# Machine-learning estimates (not simulated directly)

Task: estimate the ML-DD-RSH-CAM result for C on As's site in InAsS4 in I-4 (remark: further charges may be stable).
Answer: transition level above valence band (0/-1) 1.5 eV

Q: What does an ML model of the study of a defect (r2SCAN+rVV10, against HSE06's band edges) give for the point defect H<sub>i</sub> in monoclinic C<sub>7</sub>N<sub>2</sub>S<sub>2</sub>F<sub>5</sub> in C2/c (remark: further charges may be stable)?
A: The defect's formation energy in mid-gap, under the growth that favours it is 1.1 eV.

Task: estimate the ML-r2SCAN result for the cubic GaFeIr<sub>2</sub>(110) surface in Fm-3m.
Answer: work function 5.0 eV

Q: What does ML-r2SCAN+rVV10 give for the Pt(111)–LaB<sub>6</sub>(111) interface (remark: this method failed a lab check)?
A: The work of separation is 3.1 J/m².

Task: estimate the ML-r2SCAN with HSE06 band edges result for the point defect Rh<sub>Be</sub> in hexagonal AlBeLa<sub>3</sub>S<sub>7</sub> in P6<sub>3</sub> (remark: further charges may be stable).
Answer: transition level above valence band (0/-1) 2.2 eV

Task: estimate the ML-HSE06 with spin–orbit coupling result for an In<sub>0.0625</sub>Al<sub>0.9375</sub>As<sub>0.5625</sub>P<sub>0.4375</sub>/Hg<sub>0.25</sub>Zn<sub>0.5</sub>Cd<sub>0.25</sub>S heterostructure, strained to GaAs (110) (remark: this method failed a lab check).
Answer: hole barrier from the first layer into the second 0.7 eV

Q: What does ML-r2SCAN give for orthorhombic BiSO<sub>3</sub>Cl in Pnma?
A: The electron effective mass is 1.3 electron masses.

Task: estimate the ML-r2SCAN+rVV10 with HSE06 band edges result for P4/mmm K2PtCl4(111) on F-43m BeSe(110).
Answer: valence offset (film less substrate) -1.0 eV

Q: What does ML-r2SCAN give for largely disordered Hf3Nb on amorphous SiO2 (remark: a learned potential made the glass; this method failed a lab check)?
A: The effective work function is 3.6 eV.

Q: What does ML-HSE06 give for N on S's site in Cu2SO4 in P-1 (remark: further charges may be stable)?
A: The transition level above valence band (0/-1) is 1.1 eV.

Q: What does ML-r2SCAN+rVV10 give for monoclinic Tl<sub>2</sub>KBrF<sub>2</sub> in P2<sub>1</sub>/m?
A: The hole mass is 1.6 m_e.

Q: What does ML-r2SCAN+rVV10 give for the R-3c Ga<sub>2</sub>O<sub>3</sub>(10-11)/I4mm BaSrTi<sub>2</sub>O<sub>6</sub>(100) [perovskite (110)] interface, coincidence cell 2 (remark: this method failed a lab check)?
A: The work of separation is 1.9 J/m².

Q: What does ML-r2SCAN give for Gd2Ni2Sn in P4/mbm?
A: The plasma frequency is 3.7 eV.

Q: What does ML-r2SCANh give for monoclinic Be<sub>2</sub>B<sub>2</sub>O<sub>5</sub> in Cm (remark: without LO-TO splitting)?
A: The highest zone-center phonon is 1229 cm⁻¹.

Task: estimate the ML-r2SCAN result for tetragonal Nb<sub>2</sub>NiLaO<sub>7</sub>Cl in P4/mmm.
Answer: bulk modulus 148 GPa

Q: What does ML-HSE06 give for C2O2I2Br2 in P212121?
A: The predicted band gap is 4.0 eV.

Q: What does ML-r2SCAN+rVV10 give for bilayer TaTe2I2 (remark: this method failed a lab check)?
A: The work of separation is 0.24 J/m².

Task: estimate the ML-r2SCAN result for orthorhombic Ga<sub>2</sub>ZnDy<sub>2</sub>O<sub>7</sub> in Pnnm (remark: without LO-TO splitting).
Answer: highest zone-center phonon 745 cm⁻¹

Task: estimate the ML-r2SCAN+rVV10 result for amorphous 82.4HfO<sub>2</sub>–17.6Lu<sub>2</sub>O<sub>3</sub> (mol%) (remark: a learned potential made the glass).
Answer: Young's modulus 141 GPa

Task: estimate the ML-r2SCAN result for a-P<sub>59</sub>C<sub>41</sub> (ρ = 2.342 g/cm³) (remark: a learned potential made the glass).
Answer: static dielectric constant 14

Q: What does ML-HSE06 give for the point defect H<sub>i</sub> in monoclinic LuSeO<sub>3</sub>F in P2<sub>1</sub>/m (remark: further charges may be stable)?
A: The transition level above valence band (0/-1) is 3.3 eV.

Task: estimate the ML-r2SCAN+rVV10 result for cubic BiAgCs<sub>2</sub>Cl<sub>6</sub> in Fm-3m (remark: without LO-TO splitting).
Answer: highest zone-center phonon 274 cm⁻¹

Q: What does ML-r2SCAN give for orthorhombic Sc<sub>6</sub>CsTe<sub>8</sub> in Pmma?
A: The plasma frequency is 1.9 eV.

Q: What does ML-r2SCAN with HSE06 band edges give for the BeTe(001)/ZrGa interface (remark: this method failed a lab check)?
A: The electron barrier is 1.8 eV.